Estimates, from a fitted model

# ML-estimated c lattice parameter [ångströms]; ML-estimated ΔH_f [eV/atom]
Mn2.7Fe0.3Sn (P63/mmc) | 5.63 -0.04
CsZnF3 (P63/mmc) | 9.36 -2.85